Calculated results with some random noise added

{"compound": "monoclinic ZrO2", "system": "oxygen vacancy beside chlorine on the oxygen site", "method": "approximate HSE06", "remark": "Cl_O–v_O(+5) may not be converged", "+5/+3 charge-state transition energy above the VBM [eV]": 0.26}
{"compound": "Hf0.5Zr0.5O2 in hafnia's polar orthorhombic form, with Hf and Zr in alternate (001) planes", "system": "nearest-neighbour configuration of substitutional Y on the Hf site and Sr at a site normally held by Hf", "method": "approximate HSE06", "energy of the -1/-3 transition above the valence band top [eV]": 1.32}
{"compound": "zinc-blende ZnSe", "system": "Al at a site normally held by Zn and a single Al atom replacing Zn side by side", "method": "approximate HSE06", "remark": "at or just beyond a band edge in HSE06", "+2/0 level relative to the VBM [eV]": 2}
{"compound": "bixbyite Sc2O3", "system": "N_O-Zr_Sc complex", "method": "approximate HSE06", "remark": "N_O–Zr_Sc(+5) has rearranged away from the named sites; N_O–Zr_Sc(+5) may not be converged", "+5/+3 thermodynamic level (from VBM) [eV]": 0.72}